Rough figures, taken from calculations and perturbed at random

| Formula | Symmetry | System | Theory | Remark | Result |
|---|---|---|---|---|---|
| β-Ga2O3 | C2/m | gallium-calcium pair (Ga_i–Ca_Ga) | approximate HSE06 | - | (+2/0) transition level above the valence band 4.07 eV |
| 2H-WSe2 | P63/mmc | Cl on Se's site next to Re on W's site | approximate HSE06 | at or just beyond a band edge in HSE06 | (0/-1) acceptor level above the valence band 2 eV |
| wurtzite AlN | P63mc | Ga on Al's site next to S on N's site | approximate HSE06 | - | (0/-1) acceptor level above the valence band 5.13 eV |
| HfO2 | Pca21 | hydrogen-nitrogen pair (H_i–N_O) | approximate HSE06 | the host may rearrange around N_O–H_i(+6); N_O–H_i(+6) may not be converged | (+6/+4) transition level above the valence band 1.04 eV |
| hexagonal La2O3 | P-3m1 | Al on La's site next to a vacancy of La | approximate HSE06 | the host may rearrange around Al_La–v_La(0); the host may rearrange around Al_La–v_La(-1); Al_La–v_La can rearrange into a lower defect | (0/-1) acceptor level above the valence band 1.16 eV |
| wurtzite GaN | P63mc | C on N's site next to Ge on Ga's site | approximate HSE06 | - | (+1/0) donor level above the valence band 0.1 eV |
| tetragonal rutile SnO2 | - | vacancy-niobium pair (VSn–NbSn) | approximate HSE06 | Nb_Sn–v_Sn can rearrange into a lower defect | (-2/-3) triple acceptor level above the valence band 2.36 eV |
| wurtzite ZnO | P63mc | vacancy-copper pair (VZn–CuZn) | approximate HSE06 | - | (0/-1) acceptor level above the valence band 0.6 eV |